Surrogate-model predictions for known or invented materials (not calculations).

an ML model of a dielectric-dependent hybrid + spin-orbit coupling run on Sr0.5Pb0.5Hf0.25Sn0.75O3/Sr0.5Pb0.5Zr0.5Sn0.5O3 heterojunction on KTaO3(001) (remark: this method failed a lab check) finished: valence band offset ΔEv (positive if lower in Sr0.5Pb0.5Zr0.5Sn0.5O3) = -0.04 eV
an ML model of a dielectric-dependent hybrid + spin-orbit coupling run on SrTiO3/NaTa0.25Nb0.75O3 on BiAl0.75Lu0.25O3(001) (remark: this method failed a lab check) finished: valence band offset ΔEv (positive if lower in NaTa0.25Nb0.75O3) = 0.39 eV
an ML model of a dielectric-dependent hybrid + spin-orbit coupling run on BaZr0.75Ti0.25O3/NaTaO3 heterojunction on SrZrO3(001) (remark: this method failed a lab check) finished: valence band offset ΔEv (positive if lower in NaTaO3) = -0.21 eV
an ML model of a dielectric-dependent hybrid + spin-orbit coupling run on β-(Al0.375Ga0.625)2O3/β-Al0.25In0.25Ga1.5O3 heterojunction on β-AlGaO3(010) (remark: this method failed a lab check) finished: valence band offset ΔEv (positive if lower in β-Al0.25In0.25Ga1.5O3) = -0.04 eV
an ML model of a dielectric-dependent hybrid + spin-orbit coupling run on LaScO3/AgNbO3 heterojunction on Ba0.5Ca0.5TiO3(001) (remark: this method failed a lab check) finished: valence band offset ΔEv (positive if lower in AgNbO3) = -0.83 eV
an ML model of a dielectric-dependent hybrid + spin-orbit coupling run on β-Al0.5In0.25Ga1.25O3/β-(Al0.625Ga0.375)2O3 heterojunction on β-Al0.5Ga1.5O3(−201) (remark: this method failed a lab check) finished: valence band offset ΔEv (positive if lower in β-Al1.25Ga0.75O3) = 0.49 eV
an ML model of a dielectric-dependent hybrid + spin-orbit coupling run on β-Ga2O3/β-Al0.25Ga1.75O3 on β-AlIn0.25Ga0.75O3(010) (remark: this method failed a lab check) finished: valence band offset ΔEv (positive if lower in β-Al0.25Ga1.75O3) = -0.04 eV
an ML model of a dielectric-dependent hybrid + spin-orbit coupling run on Ca0.5Pb0.5SnO3/NaSbO3 heterojunction on BiAl0.75Lu0.25O3(001) (remark: this method failed a lab check) finished: valence band offset ΔEv (positive if lower in NaSbO3) = 1.85 eV
an ML model of a dielectric-dependent hybrid + spin-orbit coupling run on β-Al0.5In0.25Ga1.25O3/β-(Al0.75Ga0.25)2O3 heterojunction on β-Ga2O3(010) (remark: this method failed a lab check) finished: valence band offset ΔEv (positive if lower in β-Al1.5Ga0.5O3) = 0.23 eV
an ML model of a dielectric-dependent hybrid + spin-orbit coupling run on BaSnO3/Sr0.5Pb0.5HfO3 heterojunction on Ba0.5Sr0.5HfO3(001) (remark: this method failed a lab check) finished: valence band offset ΔEv (positive if lower in Sr0.5Pb0.5HfO3) = -1.24 eV
an ML model of a dielectric-dependent hybrid + spin-orbit coupling run on Ba0.5Pb0.5Ti0.75Ge0.25O3/Sr0.5Ca0.5HfO3 heterojunction on LSAT(001) (remark: this method failed a lab check) finished: valence band offset ΔEv (positive if lower in Sr0.5Ca0.5HfO3) = 1.36 eV
an ML model of a dielectric-dependent hybrid + spin-orbit coupling run on PbHfO3/Ba0.5Sr0.5Zr0.75Sn0.25O3 heterojunction on Ba0.5Sr0.5TiO3(001) (remark: this method failed a lab check) finished: valence band offset ΔEv (positive if lower in Ba0.5Sr0.5Zr0.75Sn0.25O3) = 1.29 eV
an ML model of a dielectric-dependent hybrid + spin-orbit coupling run on AgNbO3/Ba0.5Pb0.5Hf0.75Ge0.25O3 heterojunction on BaSnO3(001) (remark: this method failed a lab check) finished: valence band offset ΔEv (positive if lower in Ba0.5Pb0.5Hf0.75Ge0.25O3) = 0.34 eV
an ML model of a dielectric-dependent hybrid + spin-orbit coupling run on NaTaO3/BaTiO3 heterojunction on Ba0.5Pb0.5TiO3(001) (remark: this method failed a lab check) finished: valence band offset ΔEv (positive if lower in BaTiO3) = -0.44 eV
an ML model of a dielectric-dependent hybrid + spin-orbit coupling run on β-Al0.5In0.5GaO3/β-Al0.5In0.25Ga1.25O3 on β-In0.5Ga1.5O3(−201) (remark: this method failed a lab check) finished: valence band offset ΔEv (positive if lower in β-Al0.5In0.25Ga1.25O3) = 0.15 eV
an ML model of a dielectric-dependent hybrid + spin-orbit coupling run on PbZrO3/K0.5Na0.5Ta0.25Nb0.75O3 on KNbO3(001) (remark: this method failed a lab check) finished: valence band offset ΔEv (positive if lower in K0.5Na0.5Ta0.25Nb0.75O3) = 0.78 eV
an ML model of a dielectric-dependent hybrid + spin-orbit coupling run on BaTiO3/Ba0.5Sr0.5ZrO3 on KTaO3(001) (remark: this method failed a lab check) finished: valence band offset ΔEv (positive if lower in Ba0.5Sr0.5ZrO3) = 0.74 eV
an ML model of a dielectric-dependent hybrid + spin-orbit coupling run on β-AlIn0.25Ga0.75O3/β-Ga2O3 heterojunction on β-Al1.5Ga0.5O3(−201) (remark: this method failed a lab check) finished: valence band offset ΔEv (positive if lower in β-Ga2O3) = 0.00 eV
an ML model of a dielectric-dependent hybrid + spin-orbit coupling run on Ba0.5Pb0.5TiO3/LaGa0.25Sc0.75O3 heterojunction on LaScO3(001) (remark: this method failed a lab check) finished: valence band offset ΔEv (positive if lower in LaGa0.25Sc0.75O3) = 0.79 eV
an ML model of a dielectric-dependent hybrid + spin-orbit coupling run on SrHf0.5Sn0.5O3/Sr0.5Pb0.5ZrO3 heterojunction on SrZrO3(001) (remark: this method failed a lab check) finished: valence band offset ΔEv (positive if lower in Sr0.5Pb0.5ZrO3) = -1.39 eV
an ML model of a dielectric-dependent hybrid + spin-orbit coupling run on β-(Al0.75Ga0.25)2O3/β-Ga2O3 heterojunction on β-Al0.75In0.5Ga0.75O3(−201) (remark: this method failed a lab check) finished: valence band offset ΔEv (positive if lower in β-Ga2O3) = -0.33 eV
an ML model of a dielectric-dependent hybrid + spin-orbit coupling run on AgTaO3/KSbO3 heterojunction on LaAl0.75Sc0.25O3(001) (remark: this method failed a lab check) finished: valence band offset ΔEv (positive if lower in KSbO3) = 1.18 eV
an ML model of a dielectric-dependent hybrid + spin-orbit coupling run on K0.5Ag0.5NbO3/SrHfO3 heterojunction on LuInO3(001) (remark: this method failed a lab check) finished: valence band offset ΔEv (positive if lower in SrHfO3) = 0.85 eV
an ML model of a dielectric-dependent hybrid + spin-orbit coupling run on LaYO3/Ba0.5Sr0.5ZrO3 heterojunction on LaInO3(001) (remark: this method failed a lab check) finished: valence band offset ΔEv (positive if lower in Ba0.5Sr0.5ZrO3) = 0.35 eV
an ML model of a dielectric-dependent hybrid + spin-orbit coupling run on La0.5Bi0.5ScO3/PbTiO3 on SrTiO3(001) (remark: this method failed a lab check) finished: valence band offset ΔEv (positive if lower in PbTiO3) = -0.14 eV
an ML model of a dielectric-dependent hybrid + spin-orbit coupling run on SrTiO3/KNb0.5Sb0.5O3 heterojunction on PbSn0.5Ti0.5O3(001) (remark: this method failed a lab check) finished: valence band offset ΔEv (positive if lower in KNb0.5Sb0.5O3) = 0.62 eV
an ML model of a dielectric-dependent hybrid + spin-orbit coupling run on LaScO3/BaTiO3 heterojunction on La0.5Y0.5Al0.5Lu0.5O3(001) (remark: this method failed a lab check) finished: valence band offset ΔEv (positive if lower in BaTiO3) = -0.20 eV
an ML model of a dielectric-dependent hybrid + spin-orbit coupling run on Ca0.5Pb0.5SnO3/LaScO3 heterojunction on CaHfO3(001) (remark: this method failed a lab check) finished: valence band offset ΔEv (positive if lower in LaScO3) = 0.71 eV
an ML model of a dielectric-dependent hybrid + spin-orbit coupling run on LaLuO3/K0.5Ag0.5SbO3 heterojunction on K0.5Ag0.5SbO3(001) (remark: this method failed a lab check) finished: valence band offset ΔEv (positive if lower in K0.5Ag0.5SbO3) = 0.01 eV
an ML model of a dielectric-dependent hybrid + spin-orbit coupling run on CaZr0.5Ge0.5O3/Ba0.5Sr0.5TiO3 on PbSn0.5Ti0.5O3(001) (remark: this method failed a lab check) finished: valence band offset ΔEv (positive if lower in Ba0.5Sr0.5TiO3) = -0.78 eV
an ML model of a dielectric-dependent hybrid + spin-orbit coupling run on Ba0.5Sr0.5TiO3/BaHf0.75Sn0.25O3 heterojunction on Y0.5Bi0.5LuO3(001) (remark: this method failed a lab check) finished: valence band offset ΔEv (positive if lower in BaHf0.75Sn0.25O3) = 0.87 eV
an ML model of a dielectric-dependent hybrid + spin-orbit coupling run on β-Al0.75In0.25GaO3/β-Al0.5In0.25Ga1.25O3 heterojunction on β-Al0.75Ga1.25O3(001) (remark: this method failed a lab check) finished: valence band offset ΔEv (positive if lower in β-Al0.5In0.25Ga1.25O3) = -0.09 eV